Machine-learning estimates for possibly hypothetical materials (not calculations).

[ML-r2SCAN+rVV10] HgAl₂I₈ in C2/m, monoclinic: conduction-band effective mass = 0.9 mₑ
[ML-r2SCAN+rVV10] TlCaI₃ in Cmcm, orthorhombic: conduction-band effective mass = 0.7 mₑ
[ML-DFT-r2SCAN] As₄O₇ in Ima2, orthorhombic: conduction-band effective mass = 1.7 mₑ
[ML-DFT-r2SCAN] BaCaMg₄Cu₄Se₇ in P2₁/c, monoclinic: conduction-band effective mass = 0.25 mₑ
[ML-HSE06 with spin-orbit coupling where it matters, over all directions] BaSr3Ag4As4S12 in P212121: conduction-band effective mass = 1.1 mₑ
[ML-DFT-r2SCAN] In₂GeS₄ in C2/m, monoclinic: conduction-band effective mass = 0.3 mₑ
[ML-DFT-r2SCAN] CsLiMgH₄ in P2₁/m, monoclinic: conduction-band effective mass = 0.7 mₑ
[ML-r2SCAN+rVV10] K₇Fe₃I₂Br₁₂ in P2₁/m, monoclinic: conduction-band effective mass = 28 mₑ
[ML-DFT-r2SCAN] Li7Al3S8 in P-1: conduction-band effective mass = 0.6 mₑ
[ML-r2SCAN+rVV10] C3H5AgOS2 in P21/c: conduction-band effective mass = 2.3 mₑ
[ML-r2SCAN+rVV10] TeP4Pd3S in P-1: conduction-band effective mass = 0.5 mₑ
[ML-DFT-r2SCAN] Na₂YScP₂N₂O₁₄ in P3, trigonal: conduction-band effective mass = 13 mₑ
[ML-r2SCAN+U] cesium hexafluorozirconate in P3̄m1, trigonal: conduction-band effective mass = 11 mₑ
[ML-DFT-r2SCAN] TlGd(CO₃)₂ in C2/c, monoclinic: conduction-band effective mass = 8 mₑ
[ML-r2SCAN+rVV10] RbTlPbBr₆ in Cm, monoclinic: conduction-band effective mass = 1.1 mₑ
[ML-r2SCAN+rVV10] Ba₆BiSb₂As in P2₁/c, monoclinic: conduction-band effective mass = 0.28 mₑ